Calculated results with some random noise added

With approximate HSE06, we obtain for Ga on Zr's site next to La on Zr's site in monoclinic ZrO2 a binding energy (Fermi level at the conduction band's bottom) of 0.39 eV.

Calculations on the Cl_O-H_i pair in α-Al2O3 with approximate HSE06 yield a binding energy (positive if they attract) (Cl_O(+1) + H_i(+1) → Cl_O–H_i(+2)) of 0.2 eV.

Calculations on one Au atom in place of a host Si atom with one Sn atom in place of a host Si atom as its nearest neighbour in diamond cubic Si [Fd-3m] with approximate HSE06 yield an energy lowering upon pairing, Au_Si(+1) + Sn_Si(0) → Au_Si–Sn_Si(+1) of 0.44 eV.

Calculations on interstitial Cu in the first coordination shell of Al on the Hf sublattice in monoclinic HfO2 with approximate HSE06 yield a defect-pair binding energy for Al_Hf(-1) + Cu_i(+2) → Al_Hf–Cu_i(+1) of 1.45 eV.

Calculations on an interstitial O atom with Ge occupying one Si site as its nearest neighbour in beta-Si3N4 with approximate HSE06 yield a pair binding energy (Ge_Si(0) + O_i(0) → Ge_Si–O_i(0)) of 0.08 eV.

Calculations on Be on C's site next to Mg on C's site in diamond with approximate HSE06 yield a binding energy of the neutral pair of 7.25 eV.

Calculations on the Na_Zn-Si_Zn complex in B4 ZnO with approximate HSE06 (remark: a level of Na_Zn may be missing) yield a binding energy in the neutral charge state of 4.02 eV.

Calculations on the Cl-on-O substitution and the Be_Ga substitutional defect side by side in β-Ga2O3 with approximate HSE06 yield a binding energy of the pair in charge state +2 of 0.2 eV.